# Predictions of a model fitted to DFT for real and hypothetical materials (not first-principles results)

According to ML-r²SCAN with HSE06 band edges, F vacancy in BaAlF5 (space group P21/c) (in the growth that favours it most) (remark: further charges may be stable) has an E_f(q = 0, EF = E_VBM) of 1.64 eV. At the ML-DFT (r2SCAN) level, MgHfGa4 (space group P6/mmm) shows an elastic constant C44 of 28.0 GPa. At the ML-DFT (r2SCAN) level, monoclinic La2BiMn2 (space group C2/m, #12) shows a cohesive energy (E_coh) of 3.75 eV/atom. According to ML-DFT (r2SCAN), Cu5Zn5Ga2 (space group R-3m) has a spectral reflectance R(λ) at 633 nm of 64.3 %. At the ML-r²SCAN+rVV10 level, orthorhombic Ba2LaO (space group Cmcm, #63) shows an absorption cross section per unit volume of a small sphere in water from 700 to 1350 nm of 9.7 μm²/μm³. At the ML-DFT (r2SCAN) level, monoclinic EuCa6Mg2 (space group C2/m, #12) shows an imaginary part of the dielectric constant due to interband transitions at 5 eV of 2.65. According to ML-r²SCAN+rVV10 shifted to the HSE06 gap, monoclinic RbRhS2 (space group C2/c, #15) has a real refractive index (589 nm) of 3.23. At the ML-r²SCAN+rVV10 level, tetragonal Ta2Se (space group P4/nmm, #129) shows a vt of 1.97 km/s. At the ML-DFT (r2SCAN) level, orthorhombic Ag5PTe2S4 (space group Amm2, #38) shows a lowest free-carrier plasma energy of 0.20 eV. According to ML-r²SCAN+rVV10, C6H6Au2N4Sn (space group C2/c) has an estimated Eg (direct) of 2.16 eV. At the ML-hybrid DFT (HSE06) level, monoclinic ZrPbS4 (space group C2, #5) shows an estimated Eg (direct) of 1.45 eV. According to ML-HSE06 with spin–orbit coupling, the Zn0.4375Cd0.5625Se–In0.4375Al0.5625As heterointerface grown on InP(001) has an estimated band gap of the first layer of 1.67 eV. At the ML-DFT (r2SCAN) level, triclinic Ta35WN18 (space group P1, #1) shows an absorption cross section per unit volume of a small sphere in water from 400 to 700 nm of 12.3 μm²/μm³. At the ML-DFT (r2SCAN) level, CaYBiO4 (space group Imma) shows a vm of 2.73 km/s. At the ML-DFT (r2SCAN) level, tetragonal BaSrGeRuO6 (space group P-4, #81) (at 300 K) shows an isochoric volumetric heat capacity of 2.58 MJ/(m³ K). At the ML-DFT (r2SCAN) level, orthorhombic LaRuC2 (space group Amm2, #38) shows a ρλ along the worst axis of 50 ×10⁻¹⁶ Ω m². At the ML-r²SCAN with spin–orbit coupling level, monoclinic K3Ba4Ca2H3C9 (space group P2_1/c, #14) shows a SOC-induced spin-splitting parameter α (conduction band) of 0.0000 eV Å. According to ML-DFT (r2SCAN), tetragonal GdRu2B2C (space group I4/mmm, #139) has an elastic constant C12 of 197 GPa. According to ML-r²SCAN+rVV10, orthorhombic Y6GeSe2 (space group Pnma, #62) has a universal anisotropy index A^U of 0.272. At the ML-DFT (r2SCAN) level, tetragonal PdRhBi2 (space group I4/mmm, #139) shows a hyperbolic bandwidth of 0.000 eV. According to ML-DFT (r2SCAN), cubic MgRh2O4 (space group Fd-3m, #227) has a vib. free energy (50 K) of 74.6 meV per atom. At the ML-DFT (r2SCAN) level, monoclinic Na2PtO3 (space group C2/m, #12) (at 300 K) shows an anharmonic linewidth/frequency (heat-capacity-weighted, %) of 1.22. At the ML-r²SCAN+rVV10 level, triclinic BaAg2SiTe3Se (space group P1, #1) shows a spin-orbit-corrected formation energy per atom of -0.66 eV/atom. According to ML-r²SCAN+rVV10, amorphous tungsten tantalum niobium oxide (Ta/(W+Ta+Nb) = 0.33, Nb/(W+Ta+Nb) = 0.2) (remark: a learned potential made the glass) has an average cation coordination number of 5.32.